Calculated results with some random noise added

monoclinic HfO2, complex of substitutional In on the Hf sublattice and a F atom at an interstitial site | approximate HSE06 (remark: In_Hf–F_i(0) can rearrange into a lower defect; the host may rearrange around In_Hf–F_i(0); In_Hf–F_i can rearrange into a lower defect; the host may rearrange around In_Hf(+1); F_i(+1) can rearrange into a lower defect; F_i can rearrange into a lower defect) | binding energy (positive if they attract) (Fermi level at the host's own trapped hole's level): 1.32 eV